ML estimates for known or invented materials (not first-principles results)

FePd(001)/MgF2(110) Schottky contact
functional: ML-r2SCAN+rVV10 with HSE06 band edges
remark: this method failed a lab check
φ_Bn: 2.54 eV

O4 Sn1 Zr1 (100) surface [I4_1md, tetragonal], from the bulk band edges
functional: ML-r2SCAN
VBM depth below vacuum: 7.86 eV

Mg4 S1 Te3 [Pmn2_1, orthorhombic], point defect P_S
functional: ML-HSE06
remark: further charges may be stable
donor level (+1/0) above E_v: 0.56 eV

In2 O16 P4 Sr3 [P2_1/c, monoclinic]
functional: ML-r2SCAN
static ε_r: 9.1